Machine-learning estimates, not calculations

hexagonal MoS2(0001)/trigonal SnS2(0001) / ML-estimated r2SCAN+rVV10 / work of separation per unit area: 0.27 J m⁻²